# Predictions of a model fitted to DFT for materials that may not exist

Crystal; Symmetry; Method; Result
Ta5VC6; No. 12; ML-r2SCAN+rVV10; optical reflectivity R at 450 nm 37.2 %
C44H32O2P2; No. 5; ML-r2SCAN; phonon cutoff frequency 3241 cm⁻¹
Y3GaSe6; Cmc21; ML-r2SCAN+rVV10 shifted to the HSE06 gap; threshold energy for direct absorption of 10 per micrometer 3.20 eV
SrSc7In8Se16; No. 2; ML-r2SCAN+rVV10; atomic volume 25.4 Å³ per atom